The ML-estimated band gap of RbAg₂.₉₅Cu₀.₀₅Se₂, for what it's worth, is 0.89 eV.